Estimated by a model fitted to DFT

Within surrogate HSE06, Cu occupying one Zr site as a nearest neighbour of C on the O sublattice in HfZrO4 (space group Pc) (an ordered alloy) is found to have a binding energy associated with C_O(+2) + Cu_Zr(-2) → C_O–Cu_Zr(0) of 3.45 eV.
Titanium at a hafnium site beside tellurium at an oxygen site in o-HfO2 (space group Pca21) was studied in surrogate HSE06, where its energy lowering upon pairing, Te_O(+4) + Ti_Hf(0) → Te_O–Ti_Hf(+4) equals 1.58 eV.
Within surrogate HSE06, a nearest-neighbor pair of a Fe interstitial and F in place of one N atom in Si2N2O (space group Cmc21) is found to have a reaction energy gain for F_N(-1) + Fe_i(0) → F_N–Fe_i(-1) of 1.95 eV.
A nearest-neighbor pair of scandium in place of one carbon atom and substitutional iron on the carbon sublattice in diamond was studied in ML-estimated HSE06, where its pair binding energy at total charge +1 equals 3.88 eV.
Within estimated HSE06, a complex of Ba at a site normally held by Si and one C atom in place of a host O atom at nearest-neighbour separation in α-quartz SiO2 is found to have an equilibrium binding energy at the conduction band's bottom of -2.12 eV.
Within ML-estimated HSE06, F on C's site next to Te on Si's site in 4H-SiC is found to have a binding energy in the neutral charge state of 2.81 eV.
Within estimated HSE06, a complex of the F_O substitutional defect and S substituting for O at nearest-neighbour separation in argutite (GeO2) is found to have a binding energy of the neutral pair of 0.26 eV.
Within surrogate HSE06, Li on Ga's site next to interstitial Cl in β-Ga2O3 is found to have a binding energy of the pair in charge state -2 of 0.87 eV.
Within ML-predicted HSE06, the nearest-neighbour configuration of a single Zn atom replacing Si and the La-on-Si substitution in β-Si3N4 is found to have an energy gain upon La_Si(+1) + Zn_Si(0) → La_Si–Zn_Si(+1) of 1.24 eV.
The Si-on-O substitution as a nearest neighbour of an interstitial H atom in α-Al2O3 was studied in estimated HSE06, where its charge-conserving binding energy for Si_O(0) + H_i(+1) → Si_O–H_i(+1) equals 1.31 eV.
A N atom occupying an O site paired with Ta replacing an In atom in bixbyite In2O3 was studied in ML-HSE06, where its binding energy (Fermi level at the conduction band's bottom) equals 1.23 eV.
Within ML-HSE06, a nearest-neighbor pair of a Cr_i interstitial and a Ge_Al substitution in 2H-AlN is found to have a pair binding energy at total charge -1 of 1.18 eV.